formula & symmetry & case & theory & remark & result \\
\hline
TlCaYCl6 & Cmm2, No. 35 & - & ML-r²SCAN+rVV10 & - & effective mass of electrons 1.75 m_e \\
La4Be2Cu3GeAs2 & Cc, No. 9 & - & ML-r²SCAN & - & ω_p 2.10 eV \\
PbZr0.25Ge0.75O3/AgNbO3 heterojunction, strained to AgNbO3 (001) & - & - & an ML model of a dielectric-dependent hybrid + spin-orbit coupling & this method failed a lab check & ΔE_c (AgNbO3 relative to PbZr0.25Ge0.75O3) -0.94 eV \\
a-Ge59Si4Te22Se15 & - & - & ML-r²SCAN+rVV10 & a learned potential made the glass & ρ 5.12 g/cc \\
Zn2Bi2TePd4O & P-1 & - & ML-HSE06 & - & estimated band-gap energy 0.00 eV \\
KBaLaSi3O9 & P-1, No. 2 & - & ML-r²SCAN & - & static relative permittivity 9.7 \\
Ca2Ta2O7 & C2/m & F on O's site, in the growth that favours it most & ML-r²SCAN with HSE06 band edges & further charges may be stable & defect formation energy at mid-gap -0.09 eV \\
La4AlSi7Rh8 & R3m, No. 160 & - & ML-r²SCAN & - & electron-phonon resistivity at 300 K 48 μΩ-cm \\